(11-20) ordered Ca0.5Sr0.5SnO3 surface (space group No. 146); ML-r²SCAN; surface energy 1.34 J/m2
Li6MnTe4 (space group No. 46); ML-r2SCAN and HSE06; electronic permittivity 4.89